# A fitted model's guesses for real and hypothetical materials

ML-r²SCAN run on Pd₄AuZn₃ (P4/mmm), neutral Zn-site vacancy (VZn), Zn-rich limit finished: energy of formation = 1.92 eV